Every entry in this file is a machine-learned estimate of what the listed functional would return, not a calculated or measured result. Some random noise has been added.

In the case of the TiAl(101)/Pd-ended PdCoO2(0001) (delafossite structure) stack with O at a coverage of 0.60 ML between the layers (remark: not checked against measurements), the work of separation from surrogate r2SCAN is about 3.2 J/m².
The surrogate r2SCAN relaxed work of adhesion for Re(0001)/rock salt-type MgO(110) with 0.85 ML of B between film and substrate (remark: not checked against measurements) is 2.43 J/m².
Question: For an interface holding P at 9.8 atoms per nm² between W(110) and rock salt-type TaN(110) (remark: not checked against measurements), what is the relaxed film-substrate work of separation in surrogate r2SCAN? Answer: 2.6 J/m².
For WP2 (relaxed from COD 1537273) on Si(111) with Ga on the Si sublattice at the interface (remark: an idealized interface), surrogate r2SCAN gives the minimum segregation energy (interface minus semiconductor interior, at the most favourable site) as -0.98 eV.
Checked the surrogate r2SCAN segregation energy (energy change on moving the dopant from inside the semiconductor to its most stable interface site) for a substitutional As atom sitting between the LaSe (relaxed from COD 1539378) film and the Si(111) surface (remark: an idealized interface) and got -1.95 eV.
The surrogate r2SCAN segregation energy per dopant atom for HfGe on Si(110) with the Li_i defect at the interface (remark: an idealized interface) is -0.68 eV.
For a single Pt interstitial immediately neighbouring substitutional Cu on the Si site in SiGe, ordered as zinc blende (the real alloy is random), we find the surrogate HSE06 association energy (energy released on pairing, with all species neutral) to be 1.7 eV.
The table lists the surrogate HSE06 binding energy (drop in energy from two distant neutral defects to one neutral pair) for the 1NN complex of the Pd interstitial with Sc occupying one Zn site in wurtzite ZnO as 0.61 eV.
Property: work of separation; system: the Mo(110)/ZrO2(001) (tetragonal zirconia structure) interface after the addition of 7.7e14 atoms/cm² of Si (remark: this method failed a lab check: a work of adhesion's change between two substrates); surrogate r2SCAN+rVV10 value: 1.2 J/m².
The surrogate HSE06 prediction for the binding energy (neutral pair relative to its separate neutral parts, positive if bound) of C at a site normally held by Si directly beside Sn on the Si sublattice in Si (Fd-3m) is 0.26 eV.
Evaluating the binding energy (neutral pair relative to its separate neutral parts, positive if bound) for the Cu_i defect in the first coordination shell of the Ni interstitial in zinc-blende AlAs with surrogate HSE06 gives 0.5 eV.
For substitutional Sn at the interface that SiGe(001) forms with Ag (fcc) (remark: an idealized interface), surrogate r2SCAN gives the dopant segregation energy (positive if the dopant prefers the semiconductor interior to every interface site) as -0.70 eV.
For Sn on the Si sublattice directly beside Na at an interstitial site in Si (Fd-3m), the neutral-state binding energy at the surrogate HSE06 level of theory is 0.2 eV.
For one Cr atom in an interstitial position and Li at a site normally held by Sn side by side in SnO2 (remark: all defects neutral), surrogate HSE06 gives the pairwise binding energy as 7.22 eV.
